Predictions of a model fitted to DFT for real and hypothetical materials (not calculations)

When BeHgSi2As4 (space group I-42m) is calculated with ML-r2SCAN meta-GGA, the predicted electronic band gap is 0.25 eV.
When SAlBi2 (space group P42/nmc) is calculated with ML-r2SCAN meta-GGA, the G is 9.0 GPa.